The following values are all machine-learning estimates of the named functional's results, rather than calculations or measurements. Some random noise has been added.

Property: binding energy (separated minus paired, all defects neutral); system: Na at a site normally held by Ge next to the Fe_i defect in Ge; estimated HSE06 value: about 2.06 eV.
In this work, the cumulative binding energy for the vacancy-dopant cluster C3AlV in germanium (remark: all defects neutral) at the estimated HSE06 level is 0.73 eV.
Property: pair binding energy (neutral charge states, negative if unbound); system: the first-neighbour pair formed by Pd at a site normally held by Si and substitutional S on the Si site in SiGe; estimated HSE06 value: 1.5 eV.
We consider the complex formed when an extra Nb atom between lattice sites joins the dopant-decorated vacancy B2V in silicon, for which the estimated HSE06 interstitial binding energy (relative to the existing neutral cluster and a distant neutral interstitial, positive if bound) is 4.2 eV.
The interstitial trapping energy (energy before capture minus energy after, neutral charge states throughout) for the vacancy-centred Al3V cluster in germanium after capturing one C atom in an interstitial position, according to estimated HSE06, is 5.81 eV.
